Surrogate-model predictions

Calculations on hexagonal KSnAs(101̄0) grown on tetragonal PrOCl(001) with ML-r2SCAN+rVV10 yield a work of separation of 0.34 J m⁻².
Calculations on cubic Fe(110) grown on cubic SiGe(110) with ML-r2SCAN+rVV10 (remark: this method failed a lab check: work of separation) yield a work of separation of 3.08 J m⁻².
Calculations on P42/mnm IrO2(100) on Ama2 Sr2GeSe4(100) with ML-r2SCAN+rVV10 (remark: this method failed a lab check: work of separation) yield a work of separation of 0.85 J m⁻².
With ML-r2SCAN+rVV10, we obtain for CsCl-type VTc(110) grown on tetragonal XeF₂(101) (remark: this method failed a lab check: work of separation) a work of separation of 3.42 J m⁻².
Calculations on TaN(101̄1) [P6̄2m] grown on tetragonal NiSi₃P₄(100) with ML-r2SCAN+rVV10 (remark: this method failed a lab check: work of separation) yield a work of separation of 2.36 J m⁻².
With ML-r2SCAN+rVV10, we obtain for P63/mcm Hf5Ge3(10-10) on I4/mcm Mo2B(001) a work of separation of 4.66 J m⁻².
With ML-r2SCAN+rVV10, we obtain for Au(111) on TiB(101) (FeB structure) (remark: this method has passed no lab check, and failed one on pairs that react) a work of separation of 2.88 J m⁻².
With ML-r2SCAN+rVV10, we obtain for I4/mcm Hf2Si(101) on Pmn21 Cu2HgSiSe4(010) (remark: this method failed a lab check: work of separation) a work of separation of 2.41 J m⁻².
Calculations on I-42d SiO2(001) on Fm-3m SrSe(100) with ML-r2SCAN+rVV10 yield a work of separation of 1.09 J m⁻².
Calculations on hexagonal Pt₂B(101̄0) grown on tetragonal CuGaS₂(101) with ML-r2SCAN+rVV10 (remark: this method failed a lab check: work of separation) yield a work of separation of 1.28 J m⁻².
Calculations on orthorhombic FeAl₃Si₂(100) grown on orthorhombic V₃B₄(001) with ML-r2SCAN+rVV10 yield a work of separation of 3.95 J m⁻².
With ML-r2SCAN+rVV10, we obtain for Fddd TiSi2(111) on Fm-3m ZrN(100) a work of separation of 1.73 J m⁻².
With ML-r2SCAN+rVV10, we obtain for P42/mnm MoO2(001) on I4/mmm Pt2Si(101) a work of separation of 1.59 J m⁻².
Calculations on Fm-3m Ca(110) on P6222 NbGe2(10-10) with ML-r2SCAN+rVV10 yield a work of separation of 2.35 J m⁻².
Calculations on Pm-3m Fe4N(100) on Fd-3m YRh2(111) with ML-r2SCAN+rVV10 yield a work of separation of 3.48 J m⁻².
With ML-r2SCAN+rVV10, we obtain for Pa-3 PdAs2(110) on Pbam Pb3O4(100) (remark: this method failed a lab check: work of separation) a work of separation of 0.85 J m⁻².